# Neural-network predictions for possibly hypothetical materials (not first-principles results)

According to ML-r²SCAN+rVV10, a W (110) (Im-3m)/orthorhombic Sr<sub>3</sub>Sn<sub>2</sub>O<sub>7</sub> (100) junction (remark: this method failed a lab check) has an ideal work of separation of 1.2 J/m2.

At the ML-r²SCAN+rVV10 level, a cubic Ir (111)/tetragonal MnAl (001) junction (remark: this method failed a lab check) shows an ideal work of separation of 5.5 J/m2.

At the ML-r²SCAN+rVV10 level, an orthorhombic AgCd<sub>2</sub>GaS<sub>4</sub> (100)/cubic Mg<sub>2</sub>Si (111) junction (remark: this method failed a lab check) shows an ideal work of separation of 0.9 J/m2.

At the ML-r²SCAN+rVV10 level, a cubic AlP (110)/tetragonal Ag<sub>2</sub>BaGeS<sub>4</sub> (110) junction (remark: this method failed a lab check) shows an ideal work of separation of 0.8 J/m2.

According to ML-r²SCAN+rVV10, Fm-3m MgO(100) on Cmcm LaRh(010) (remark: this method failed a lab check) has an ideal work of separation of 0.8 J/m2.

At the ML-r²SCAN+rVV10 level, a cubic InAs (100)/cubic Cu<sub>3</sub>Au (110) junction, coincidence cell 2 (remark: this method failed a lab check) shows an ideal work of separation of 2.1 J/m2.

According to ML-r²SCAN+rVV10, P-3m1 SrZn2As2(0001) on P3121 GeO2(10-10) (remark: this method failed a lab check) has an ideal work of separation of 1.5 J/m2.

According to ML-r²SCAN+rVV10, Fm-3m ScSe(100) on P2/c ScNbO4(110), fit 2 (remark: this method failed a lab check) has an ideal work of separation of 1.2 J/m2.

At the ML-r²SCAN+rVV10 level, a hexagonal NbN (10-10)/rhombohedral La<sub>4</sub>Ti<sub>3</sub>O<sub>12</sub> (0001) junction (remark: this method failed a lab check) shows an ideal work of separation of 0.7 J/m2.

At the ML-r²SCAN+rVV10 level, I4/mcm Ta5Si3(101) on P42/n Zr3Ge(110) (remark: this method failed a lab check) shows an ideal work of separation of 4.3 J/m2.

At the ML-r²SCAN+rVV10 level, a monoclinic AlGa<sub>3</sub>N<sub>4</sub> (010) [wurtzite (11-20)]/hexagonal MoSe<sub>2</sub> (0001) junction (remark: this method failed a lab check) shows an ideal work of separation of 0.4 J/m2.

According to ML-r²SCAN+rVV10, a cubic ZnS (110)/cubic PrB<sub>6</sub> (111) junction (remark: this method failed a lab check) has an ideal work of separation of 0.7 J/m2.

According to ML-r²SCAN+rVV10, a tetragonal MnPd (101)/rhombohedral Al<sub>2</sub>O<sub>3</sub> (0001) junction (remark: this method failed a lab check) has an ideal work of separation of 1.4 J/m2.

At the ML-r²SCAN+rVV10 level, a cubic Ti<sub>3</sub>AlN (100)/rhombohedral LiTaO<sub>3</sub> (11-20) junction (remark: this method failed a lab check) shows an ideal work of separation of 2.5 J/m2.

According to ML-r²SCAN+rVV10, an orthorhombic BaTiO<sub>3</sub> (100)/orthorhombic Cu<sub>2</sub>HgSiSe<sub>4</sub> (010) junction (remark: this method failed a lab check) has an ideal work of separation of 0.5 J/m2.

At the ML-r²SCAN+rVV10 level, a cubic CdTe (100)/hexagonal MoTe<sub>2</sub> (0001) junction (remark: this method failed a lab check) shows an ideal work of separation of 0.3 J/m2.